# Neural-network predictions for materials that may not exist (not first-principles results)

Na₆SiGe₃Pb₂S₁₂ (P1, No. 1) by ML-r²SCAN shifted to the HSE06 gap -> refractive index at long wavelengths 2.31
ZnBi2O4 (Cmcm) by ML-r²SCAN -> hole Frohlich coupling 2.95